# Approximate values from a learned model for known or invented materials (not simulated directly)

Ni2NbSb (P63/mmc)
functional: ML-HSE06
estimated energy band gap: 0.00 eV

La2CrC3 (Cmce)
functional: ML-HSE06
estimated energy band gap: 0.00 eV

BaNi2Sb2 (I4/mmm)
functional: ML-HSE06
estimated energy band gap: 0.00 eV

Na8Al6Si6O24S (P23)
functional: ML-HSE06
estimated energy band gap: 5.06 eV

Rb4TlSbCl12 (I4_1/amd)
functional: ML-HSE06
estimated energy band gap: 1.96 eV

C14H22Cl4O4 (P-1)
functional: ML-HSE06
estimated energy band gap: 5.04 eV

SrWTeO5F2 (P2_1/c)
functional: ML-HSE06
estimated energy band gap: 4.67 eV

Ba3Al6Cr3In3Ga (P4/m)
functional: ML-HSE06
estimated energy band gap: 0.00 eV